These calculated values have been blurred a little, so none is exact

With approximate HSE06, we obtain for the Ca_La-N_O pair in rhombohedral LaAlO3 [R-3c] (remark: Ca_La–N_O(+5) may not be converged) an energy lowering upon pairing, Ca_La(+1) + N_O(+4) → Ca_La–N_O(+5) of 2.41 eV.

With approximate HSE06, we obtain for the nearest-neighbour pair of the Zr_Hf substitutional defect and substitutional Ta on the Hf site in monoclinic HfO2 a binding energy of the 0 complex of -0.07 eV.

Calculations on the nearest-neighbour configuration of a vacant In site and Mg on the In sublattice in bixbyite In2O3 [Ia-3] with approximate HSE06 (remark: the host may rearrange around v_In(+1)) yield a binding energy (positive if they attract) (Mg_In(-1) + v_In(+1) → Mg_In–v_In(0)) of 1.31 eV.

With approximate HSE06, we obtain for Al replacing a Si atom paired with an extra, interstitial K atom in α-quartz SiO2 [P3221] a complex binding energy, Al_Si(-1) + K_i(+1) → Al_Si–K_i(0) of 1.16 eV.

Calculations on a complex of a vacancy on the O sublattice and a single Mg atom replacing Ti at nearest-neighbour separation in tetragonal SrTiO3 [I4/mcm] with approximate HSE06 (remark: sensitive to the host's soft mode; the perfect host can distort, which the reference lacks; the host may rearrange around Mg_Ti(0)) yield a binding energy, neutral complex from neutral partners of 5.5 eV.

With approximate HSE06, we obtain for S on O's site next to Zr on Ga's site in β-Ga2O3 (remark: S_O–Zr_Ga(+5) may not be converged; the host may rearrange around S_O–Zr_Ga(+5); S_O(+4) may not be converged; the host may rearrange around S_O(+4)) a binding energy with the Fermi level at the host's own trapped hole's level of -1.09 eV.

Calculations on the first-neighbour pair formed by the Zn_Ga substitutional defect and a vacancy on the In sublattice in In0.5Ga0.5As, with In and Ga in alternate (001) planes (the real alloy is mostly random) with approximate HSE06 (remark: Zn_Ga–v_In(0) can rearrange into a lower defect; the host may rearrange around Zn_Ga–v_In(0); v_In can rearrange into a lower defect) yield a charge-neutral pair binding energy of 1.32 eV.

With approximate HSE06, we obtain for the B_Si-C_i pair in silicon an energy released by the reaction B_Si(-1) + C_i(+1) → B_Si–C_i(0) of 1.78 eV.

With approximate HSE06, we obtain for P on C's site next to P on C's site in 4H-SiC a neutral-state association energy of -0.54 eV.

Calculations on F in place of one O atom paired with substitutional N on the O sublattice in wurtzite ZnO with approximate HSE06 yield an energy released by the reaction F_O(+1) + N_O(-1) → F_O–N_O(0) of 0.41 eV.

With approximate HSE06, we obtain for a V_Mg vacancy beside Ga on the Mg site in periclase (MgO) a stabilization energy of the pair in Ga_Mg(+1) + v_Mg(0) → Ga_Mg–v_Mg(+1) of 0.25 eV.

Calculations on the Al_Si-Ti_Hf complex in HfSiO4 [I41/amd] with approximate HSE06 yield an energy lowering upon pairing, Al_Si(+1) + Ti_Hf(0) → Al_Si–Ti_Hf(+1) of 0.58 eV.

Calculations on the F_O-F_O pair in sinoite (Si2N2O) with approximate HSE06 yield a binding energy associated with F_O(+1) + F_O(+1) → F_O–F_O(+2) of -0.24 eV.

Calculations on F on the O site next to Sc replacing a Hf atom in Hf0.5Zr0.5O2 in hafnia's polar orthorhombic form, with Hf and Zr in alternate (001) planes with approximate HSE06 yield a neutral-state association energy of 5.25 eV.

With approximate HSE06, we obtain for Sn on the Ga site paired with interstitial H in InGaZnO4 [P2/m] (an ordered alloy) an energy lowering upon pairing, Sn_Ga(+1) + H_i(+1) → Sn_Ga–H_i(+2) of -0.58 eV.

With approximate HSE06, we obtain for the V_Ga-F_i complex in wurtzite GaN (remark: v_Ga–F_i(-4) may not be converged; v_Ga–F_i can rearrange into a lower defect; F_i can rearrange into a lower defect) a binding energy with the Fermi level at the conduction band's bottom of -0.59 eV.